Approximate values from a learned model for possibly hypothetical materials (not calculations)

non-crystalline Sn0.6Si0.23Ga0.17O1.92 by ML-r2SCAN+rVV10 (remark: a learned potential made the glass) → tensile modulus 105 GPa
amorphous B50Co21Hf29 by ML-r²SCAN (remark: a learned potential made the glass; the modulus is about 15% above a fully relaxed glass's) → tensile modulus 216 GPa
a-Zr0.57Mo0.31Ni0.12 by ML-r²SCAN (remark: a learned potential made the glass; the modulus is about 15% above a fully relaxed glass's) → tensile modulus 83 GPa
non-crystalline W0.47Ti0.32Si0.15La0.06O2.44 by ML-r2SCAN+rVV10 (remark: a learned potential made the glass) → tensile modulus 51 GPa
amorphous Ni72Ti17Sr11 by ML-r²SCAN (remark: a learned potential made the glass; the modulus is about 15% above a fully relaxed glass's) → tensile modulus 82 GPa
amorphous As55Sn45 by ML-r2SCAN+rVV10 (remark: a learned potential made the glass) → tensile modulus 43 GPa
non-crystalline S0.46As0.45La0.09 by ML-r2SCAN+rVV10 (remark: a learned potential made the glass) → tensile modulus 22 GPa
non-crystalline Al0.77Ge0.18Si0.05O1.61 by ML-r2SCAN+rVV10 (remark: a learned potential made the glass) → tensile modulus 142 GPa
non-crystalline Si0.37Al0.26B0.25Zn0.12O1.63 by ML-r2SCAN+rVV10 (remark: a learned potential made the glass) → tensile modulus 65 GPa
non-crystalline Si0.57Li0.27B0.16O1.51 by ML-r2SCAN+rVV10 (remark: a learned potential made the glass) → tensile modulus 59 GPa
non-crystalline Si0.6P0.18Ge0.16B0.06O2.06 by ML-r2SCAN+rVV10 (remark: a learned potential made the glass) → tensile modulus 57 GPa
non-crystalline Hf0.85Ti0.09Sc0.06O1.97 by ML-r2SCAN+rVV10 (remark: a learned potential made the glass) → tensile modulus 148 GPa
a-Mo0.84Si0.16 by ML-r²SCAN (remark: a learned potential made the glass; the modulus is about 15% above a fully relaxed glass's) → tensile modulus 191 GPa
amorphous Ir61Al32Nb7 oxide by ML-r2SCAN+rVV10 (remark: a learned potential made the glass) → tensile modulus 100 GPa
non-crystalline silicon aluminum barium oxynitride (Al/(Si+Al+Ba) = 0.41, Ba/(Si+Al+Ba) = 0.14, N/(N+O) = 0.15) by ML-r2SCAN+rVV10 (remark: a learned potential made the glass) → tensile modulus 93 GPa
non-crystalline Se0.43S0.43P0.07Sb0.07 by ML-r2SCAN+rVV10 (remark: a learned potential made the glass) → tensile modulus 12 GPa
non-crystalline Zr0.4Y0.24Ge0.24Hf0.12O1.88 by ML-r2SCAN+rVV10 (remark: a learned potential made the glass) → tensile modulus 118 GPa
amorphous Al49La36Zr15 oxide by ML-r2SCAN+rVV10 (remark: a learned potential made the glass) → tensile modulus 105 GPa
amorphous Fe55Sc25B10P10 by ML-r²SCAN (remark: a learned potential made the glass; the modulus is about 15% above a fully relaxed glass's) → tensile modulus 112 GPa
non-crystalline W0.43La0.3B0.27O2.15 by ML-r2SCAN+rVV10 (remark: a learned potential made the glass) → tensile modulus 45 GPa
amorphous B52Mg34Ca14 oxide by ML-r2SCAN+rVV10 (remark: a learned potential made the glass) → tensile modulus 77 GPa
non-crystalline Te0.35As0.31S0.18Se0.16 by ML-r2SCAN+rVV10 (remark: a learned potential made the glass) → tensile modulus 17 GPa
amorphous B65Ga30Si5 oxide by ML-r2SCAN+rVV10 (remark: a learned potential made the glass) → tensile modulus 48 GPa
non-crystalline silicon hafnium zirconium oxynitride (Hf/(Si+Hf+Zr) = 0.31, Zr/(Si+Hf+Zr) = 0.29, N/(N+O) = 0.06) by ML-r2SCAN+rVV10 (remark: a learned potential made the glass) → tensile modulus 108 GPa